Estimates for ideal, clean interfaces

Within estimated r2SCAN+rVV10, the monoclinic Pt6Si5(001)/cubic NdSe(100) interface is found to have an interface separation energy of 2.09 J/m².
Within estimated r2SCAN+rVV10, the orthorhombic Sn2S3(001)/cubic BN(100) interface is found to have an interface separation energy of 0.96 J/m².
the cubic RbI(110)/cubic ZrO2(110) interface was studied in estimated r2SCAN+rVV10, where its interface separation energy equals 0.5 J/m².
Ba(110) on a HfO2(001) (baddeleyite type) substrate was studied in estimated r2SCAN+rVV10 (remark: this method failed a lab check: a work of adhesion's change between two substrates), where its work of interfacial separation per unit area equals 1.31 J/m².
the cubic Cu3Au(111)/cubic YbHg(110) interface was studied in estimated r2SCAN+rVV10, where its interface separation energy equals 2.46 J/m².
the tetragonal Mo2N(001)/tetragonal Ba2ZrO4(001) interface was studied in estimated r2SCAN+rVV10 (remark: this method failed a lab check: work of separation), where its interface separation energy equals 1.09 J/m².
the W(100) (Pm-3n)/tetragonal YB4(001) interface was studied in estimated r2SCAN+rVV10, where its interface separation energy equals 5.24 J/m².
Within estimated r2SCAN+rVV10, the cubic TiN(100)/trigonal Sc2C(0001) interface is found to have an interface separation energy of 2.39 J/m².
Within estimated r2SCAN+rVV10, the cubic Pt(100)/hexagonal WC(11-20) interface is found to have an interface separation energy of 5.5 J/m².
Within estimated r2SCAN+rVV10, the monoclinic Nb2O5(100)/orthorhombic BeSiN2(100) interface is found to have an interface separation energy of 2.62 J/m².
Zn(0001) on NaTaO3(010) (orthorhombic perovskite structure) was studied in estimated r2SCAN+rVV10 (remark: this method failed a lab check: a work of adhesion's change between two substrates), where its work of interfacial separation per unit area equals 0.53 J/m².
Within estimated r2SCAN+rVV10, the cubic TbMg(110)/orthorhombic Gd3NbO7(100) interface (remark: this method failed a lab check: work of separation) is found to have an interface separation energy of 1.7 J/m².
the orthorhombic CrB4(001)/cubic Pb(100) interface was studied in estimated r2SCAN+rVV10, where its interface separation energy equals 1.86 J/m².
P63/mmc PtSn(10-11) on Cmcm ScSi(111) was studied in estimated r2SCAN+rVV10, where its interface separation energy equals 2.65 J/m².
the orthorhombic SrHfO3(010)/orthorhombic SiSe2(010) interface was studied in estimated r2SCAN+rVV10, where its interface separation energy equals 0.4 J/m².
Within estimated r2SCAN+rVV10, the hexagonal Pt2Ge(10-10)/cubic YSb(100) interface is found to have an interface separation energy of 2 J/m².
the cubic LaPd3(111)/cubic CeO2(111) interface was studied in estimated r2SCAN+rVV10 (remark: this method failed a lab check: work of separation), where its interface separation energy equals 1.31 J/m².
P63/mmc Re(10-11) on Pm-3m HfIr3(110) was studied in estimated r2SCAN+rVV10, where its interface separation energy equals 6.08 J/m².
Within estimated r2SCAN+rVV10, the cubic ScAl3(111)/rhombohedral PdCoO2(0001) interface is found to have an interface separation energy of 5.73 J/m².
the monoclinic Cu6Sn5(001)/orthorhombic Cu3Sn(100) interface was studied in estimated r2SCAN+rVV10, where its interface separation energy equals 1.89 J/m².
the cubic VN(100)/cubic HfPdSn(100) interface was studied in estimated r2SCAN+rVV10 (remark: this method failed a lab check: work of separation), where its interface separation energy equals 1.52 J/m².
Within estimated r2SCAN+rVV10, the cubic BaS(100)/tetragonal CuInTe2(001) interface is found to have an interface separation energy of 0.4 J/m².
the orthorhombic Co2Si(100)/tetragonal CuGaTe2(110) interface was studied in estimated r2SCAN+rVV10 (remark: this method failed a lab check: work of separation), where its interface separation energy equals 2.32 J/m².
Cmc21 Sr2Nb2O7(010) on I-42d CdSnP2(100) was studied in estimated r2SCAN+rVV10, where its interface separation energy equals 0.25 J/m².